# Properties predicted by machine learning for known or invented materials (not first-principles results)

| compound | symmetry | case | functional | remark | result |
|---|---|---|---|---|---|
| brownmillerite GaO5ScSr2 | - | lithium-for-strontium substitution (Li_Sr), at the chemical potential limit most favorable to the defect | ML-r2SCAN with HSE06 band edges | further charges may be stable | formation energy ΔEf with the Fermi level at the center of the bandgap 0.6 eV |
| BaSe3 | P-421m | N on Se's site, in the growth that favours it most | ML-r2SCAN+rVV10 with HSE06 band edges | further charges may be stable | formation energy ΔEf with the Fermi level at the center of the bandgap 3.6 eV |
| AlCrO4F | Pnnm | Cr vacancy, in the growth that favours it most | ML-r2SCAN with HSE06 band edges | further charges may be stable | formation energy ΔEf with the Fermi level at the center of the bandgap 6.0 eV |
| CdMn2Te4Zn | P-42m | aluminum-for-zinc substitution (Al_Zn) | an ML model of the study of a defect (r2SCAN+rVV10, against HSE06's band edges) | further charges may be stable | ΔEf of the defect at midgap under optimal growth conditions for its formation 0.2 eV |
| AgGa3As2Se2 | P-4m2 | Sr on Ag's site, in the growth that favours it most | ML-r2SCAN with HSE06 band edges | further charges may be stable | formation energy ΔEf with the Fermi level at the center of the bandgap 1.5 eV |
| YGeO3 | P-31m | Y vacancy, in the growth that favours it most | ML-r2SCAN with HSE06 band edges | further charges may be stable | formation energy ΔEf with the Fermi level at the center of the bandgap 4.7 eV |
| ScIrS3 | P-1 | S on Ir's site, in the growth that favours it most | ML-r2SCAN+rVV10 with HSE06 band edges | further charges may be stable | formation energy ΔEf with the Fermi level at the center of the bandgap 2.0 eV |
| Sc2Mo3O12 | C2/c | V on Sc's site, in the growth that favours it most | ML-r2SCAN with HSE06 band edges | further charges may be stable | formation energy ΔEf with the Fermi level at the center of the bandgap 0.4 eV |
| Al4As11In8Sb | P1 | hydrogen interstitial defect (H_i) | an ML model of the study of a defect (r2SCAN+rVV10, against HSE06's band edges) | further charges may be stable | ΔEf of the defect at midgap under optimal growth conditions for its formation 1.7 eV |
| Ga4O7Ra | Pnma | native radium interstitial (Ra_i), at the chemical potential limit most favorable to the defect | ML-r2SCAN with HSE06 band edges | further charges may be stable | formation energy ΔEf with the Fermi level at the center of the bandgap 1.0 eV |
| AlCuS3Sr | P2_1/m | silver interstitial defect (Ag_i) | an ML model of the study of a defect (r2SCAN+rVV10, against HSE06's band edges) | further charges may be stable | ΔEf of the defect at midgap under optimal growth conditions for its formation 2.1 eV |
| CaSTeZn | P3m1 | vacant calcium site (Vac_Ca), at the chemical potential limit most favorable to the defect | ML-r2SCAN+rVV10 with HSE06 band edges | further charges may be stable | formation energy ΔEf with the Fermi level at the center of the bandgap 0.7 eV |